## Ta$_2$RbF$_{12}$ homobilayer
ML-r²SCAN+rVV10 results
remark: this method failed a lab check
work of separation: 0.27 J/m²

## Ni1 O6 P2 [C2/m], vacancy-mediated O self-diffusion, ion charge: -2, path: the easiest
ML-r²SCAN on a learned potential's paths results
migration barrier: 0.9 eV

## C2 Ge1 Ta4 [Cmcm]
ML-r2SCAN meta-GGA results
bulk modulus: 257 GPa

## Ba1 Mn3 S4 [P2/c]
ML-r2SCAN meta-GGA results
electronic permittivity by r2SCAN: 5.9